Please note that all values here are machine-learned estimates of the indicated method's results, not actual calculations or measurements. Some random noise has been added.

System: the Ru (0001)/BaO-terminated BaSnO$_3$ (001) (cubic perovskite type) interface after the addition of C at an areal density of 12.8 nm^-2 (remark: not checked against measurements); functional: surrogate r²SCAN; relaxed separation work: about 1.2 J/m².
The entry for B-terminated HfB$_2$ (0001) (aluminium diboride type) covered first with C at 1/4 monolayer coverage and then with Al (111) (remark: not checked against measurements) records the surrogate r²SCAN work of separation (relaxed, with the impurity staying on whichever surface gives the lower energy) as 2.2 J/m².
Property: work of separation after relaxation; system: the Ru (0001)/SiO$_2$ (101) (α-cristobalite structure) interface with 6.1 Al atoms per square nanometre (remark: this method failed a lab check: a work of adhesion's change between two substrates); surrogate r²SCAN+rVV10 value: 0.42 J/m².
Using surrogate r²SCAN+rVV10, we find that the separation energy per unit area (after relaxation, impurity kept on the side that minimizes the energy) for the Ni (111)/BaF$_2$ (111) (fluorite type) boundary decorated with 3.0 atoms/nm² of Si (remark: this method failed a lab check: a work of adhesion's change between two substrates) is 0.6 J/m².
For reference, the surrogate r²SCAN+rVV10 film-substrate work of separation (including relaxation, with the impurity remaining on the surface where it is more stable) for Au (111) on Ti-terminated PbTiO$_3$ (100) (tetragonal perovskite type) with 9.2e14 atoms/cm² of S where the two meet (remark: this method failed a lab check: a work of adhesion's change between two substrates) is about 0.80 J/m².
Next is Be (0001) in contact with YB$_2$ (10-11) (aluminium diboride type) across an interface containing S impurities at 3.8e14 cm⁻² (remark: not checked against measurements), where surrogate r²SCAN puts the relaxed work of separation (cost per unit area of detaching the film, with the impurity on the more favourable face) at 0.40 J/m².
In the surrogate r²SCAN+rVV10 description of the interface between Sn (100) and SiC (11-20) (4H structure) containing 8.4e14 F atoms per square centimetre (remark: this method failed its lab check), the relaxed adhesion energy (work per area to split the interface, minimized over which surface keeps the impurity) is about 1.6 J/m².
The surrogate r²SCAN number for the work of separation of CuZn (110) in contact with WSi$_2$ (001) (molybdenum disilicide type) across an interface containing 0.40 ML of N (remark: not checked against measurements) is about 1.97 J/m².
Entry for the TiN (001)/Si$_2$N$_2$O (110) (sinoite type) junction incorporating 13.5 N atoms per square nanometre (remark: this method failed its lab check): surrogate r²SCAN+rVV10 relaxed work of separation = about 0.5 J/m².
Q: What is the surrogate r²SCAN relaxed work of separation for CuPd (110)/VN (001) (rock salt type) with an amount of O equivalent to 0.83 ML between film and substrate (remark: not checked against measurements)? A: 0.28 J/m².
Going by surrogate r²SCAN, the relaxed work of separation (impurity left on the energetically preferred surface) for an interface holding an amount of B equivalent to 0.92 ML between Li (110) and ZrN (001) (rock salt type) (remark: not checked against measurements) should be 1.7 J/m².
